monoclinic Ni2GaSi (P21) by ML-r2SCAN -> atomic volume 11.6 Å^3/atom